Approximate values from a learned model for real and hypothetical materials (not calculations):

W5Si3 on Ge(111)
functional: ML-r2SCAN with HSE06 band edges
remark: this method failed a lab check
φBn: 0.65 eV